ML estimates for known or invented materials (not simulated directly):

## amorphous B₂₅.₃Al₁₉.₁O₃₄N₂₁.₇
ML-r²SCAN with HSE06's shift results
remark: a learned potential made the glass; this method failed a lab check
estimated Tauc gap: 5.11 eV

## amorphous Se-As-Sb (44 at.% As and 11 at.% Sb, balance Se)
ML-r²SCAN with HSE06's shift results
remark: a learned potential made the glass; this method failed a lab check
estimated Tauc gap: 1.27 eV

## amorphous silicon zinc tungsten gallium oxide (Si₀.₃₆Zn₀.₂₄W₀.₂₃Ga₀.₁₇O₁.₉₀₅)
ML-r²SCAN with HSE06's shift results
remark: a learned potential made the glass; this method failed a lab check
estimated Tauc gap: 4.50 eV

## amorphous silicon zinc oxide (Si₀.₆₇Zn₀.₃₃O₁.₆₇)
ML-r²SCAN with HSE06's shift results
remark: a learned potential made the glass; this method failed a lab check
estimated Tauc gap: 4.63 eV

## amorphous Se-Si-In (24 at.% Si and 4 at.% In, balance Se)
ML-r²SCAN with HSE06's shift results
remark: a learned potential made the glass; this method failed a lab check
estimated Tauc gap: 2.05 eV

## amorphous Hf₃₅.₄Nb₁.₉O₃₇N₂₅.₇
ML-r²SCAN with HSE06's shift results
remark: a learned potential made the glass; this method failed a lab check
estimated Tauc gap: 3.24 eV

## amorphous Ge-Te-Se (30 at.% Te and 17 at.% Se, balance Ge)
ML-r²SCAN with HSE06's shift results
remark: a learned potential made the glass; this method failed a lab check
estimated Tauc gap: 0.43 eV

## amorphous Al₂₀Si₁₈Y₂O₄₂N₁₈
ML-r²SCAN with HSE06's shift results
remark: a learned potential made the glass; this method failed a lab check
estimated Tauc gap: 5.22 eV